Estimated by a model fitted to DFT

ML-predicted HSE06 run on monoclinic HfO2 in P21/c, vacancy of O next to interstitial N (remark: shallow levels aren't counted) finished: (+4/+5) charge transition level above the VBM = 0.64 eV